Properties predicted by machine learning

When a CdS(110) (F4̄3m)/BiVO₄(010) (C2/c) stack is calculated with ML-r2SCAN+rVV10 (remark: this method failed a lab check), the W_sep is 0.56 J/m^2. We ran an ML model of a dielectric-dependent hybrid+SOC on β-(AlₓGa₁₋ₓ)₂O₃ (x = 0.375)/β-Al₀.₅In₀.₂₅Ga₁.₂₅O₃, pseudomorphic on β-Al₁.₂₅In₀.₂₅Ga₀.₅O₃(010) (remark: this method failed a lab check) and found that its band offset VBM(β-Al₀.₇₅Ga₁.₂₅O₃) − VBM(β-Al₀.₅In₀.₂₅Ga₁.₂₅O₃) is -0.10 eV.